Output of a DFT surrogate for possibly hypothetical materials (not first-principles results)

[ML-r²SCAN+rVV10 with HSE06 band edges] Pb (111)/Ca-terminated CaTiO3 (010) (orthorhombic perovskite structure) interface: Schottky barrier Φ_n = 1.2 eV
[ML-r²SCAN+rVV10 with HSE06 band edges] Tl(0001) on Nb2O5(110) (B-type pentoxide structure): Schottky barrier Φ_n = 0.9 eV
[ML-r²SCAN+rVV10 with HSE06 band edges] Nb (110)/GeO2 (110) (rutile structure) interface: Schottky barrier Φ_n = 0.5 eV
[ML-r²SCAN+rVV10 with HSE06 band edges] AgMg(110) on Ta2O5(100) (B-type pentoxide structure): Schottky barrier Φ_n = 0.5 eV
[ML-r²SCAN+rVV10 with HSE06 band edges] CuAu (101)/NaTaO3 (010) (orthorhombic perovskite structure) interface: Schottky barrier Φ_n = 0.9 eV
[ML-r²SCAN+rVV10 with HSE06 band edges] Pb (111)/LiTaO3 (11−20) (lithium niobate structure) interface: Schottky barrier Φ_n = 0.9 eV
[ML-r²SCAN+rVV10 with HSE06 band edges] Fe (110)/LiGaO2 (100) (β-NaFeO2 structure) interface: Schottky barrier Φ_n = 1.4 eV
[ML-r²SCAN+rVV10 with HSE06 band edges] Ni(111) on WO3(001) (monoclinic tungsten trioxide structure): Schottky barrier Φ_n = 0.2 eV
[ML-r²SCAN+rVV10 with HSE06 band edges] Ni (001)/SrF2 (110) (fluorite structure) interface: Schottky barrier Φ_n = 3.7 eV
[ML-r²SCAN+rVV10 with HSE06 band edges] Ni (001)/Zr-terminated CaZrO3 (010) (orthorhombic perovskite structure) interface: Schottky barrier Φ_n = 2.4 eV
[ML-r²SCAN+rVV10 with HSE06 band edges] Bi (0001)/BN (110) (zinc blende structure) interface: Schottky barrier Φ_n = 2.2 eV
[ML-r²SCAN+rVV10 with HSE06 band edges] Re (0001)/BN (110) (zinc blende structure) interface: Schottky barrier Φ_n = 3.2 eV
[ML-r²SCAN+rVV10 with HSE06 band edges] V (110)/Li2CO3 (001) (zabuyelite structure) interface: Schottky barrier Φ_n = 2.6 eV
[ML-r²SCAN+rVV10 with HSE06 band edges] RuAl (110)/MgWO4 (010) (wolframite structure) interface: Schottky barrier Φ_n = 0.7 eV
[ML-r²SCAN+rVV10 with HSE06 band edges] TiN (001)/LaScO3 (010) (orthorhombic perovskite structure) interface: Schottky barrier Φ_n = 2.1 eV
[ML-r²SCAN+rVV10 with HSE06 band edges] Ir(001) on LiF(110) (rock salt structure): Schottky barrier Φ_n = 6.4 eV